Values estimated by a neural network (not simulated directly)

ML-DFT-r2SCAN run on Li6O6Te (No. 148) finished: predicted least direct gap with spin-orbit coupling = 4.21 eV
ML-r²SCAN+rVV10 run on barium calcium oxide (Ba2CaO3) (No. 70) finished: predicted least direct gap with spin-orbit coupling = 2.61 eV
ML-DFT-r2SCAN run on CsH4O5Sb (No. 2) finished: predicted least direct gap with spin-orbit coupling = 4.28 eV
ML-DFT-HSE06 run on Ca2O5Sb2 (No. 62) finished: predicted least direct gap with spin-orbit coupling = 2.93 eV
ML-DFT-HSE06 run on LiEuBeSbI8 (P-1) finished: predicted least direct gap with spin-orbit coupling = 1.81 eV
ML-DFT-HSE06 run on Ba4LiYBi2TeS8 (Cc) finished: predicted least direct gap with spin-orbit coupling = 1.67 eV
ML-r²SCAN+rVV10 run on silver calcium bismuth oxide (AgCa2BiO4) (No. 59) finished: predicted least direct gap with spin-orbit coupling = 1.84 eV
ML-DFT-HSE06 run on cesium potassium iodide (Cs2KI3) (No. 164) finished: predicted least direct gap with spin-orbit coupling = 4.63 eV
ML-DFT-r2SCAN run on BaO6PV (No. 14) finished: predicted least direct gap with spin-orbit coupling = 2.75 eV
ML-DFT-HSE06 run on BiKNiO5Ti (No. 129) finished: predicted least direct gap with spin-orbit coupling = 3.35 eV
ML-r²SCAN+rVV10 run on zinc beryllium sulfide (ZnBeS2) (No. 29) finished: predicted least direct gap with spin-orbit coupling = 3.81 eV
ML-DFT-HSE06 run on francium rubidium tantalum telluride (Fr2RbTaTe4) (No. 121) finished: predicted least direct gap with spin-orbit coupling = 1.95 eV
ML-r²SCAN+rVV10 run on ZnBi2Te2Se2 (C2) finished: predicted least direct gap with spin-orbit coupling = 0.40 eV
ML-r²SCAN+rVV10 run on ordered Hg0.5Cd0.5S (No. 166) finished: predicted least direct gap with spin-orbit coupling = 1.32 eV
ML-DFT-r2SCAN run on Hg2InO3S3Sb (No. 148) finished: predicted least direct gap with spin-orbit coupling = 0.96 eV
ML-DFT-r2SCAN run on lanthanum yttrium copper oxide (La3Y5Cu6O15) (No. 98) finished: predicted least direct gap with spin-orbit coupling = 2.39 eV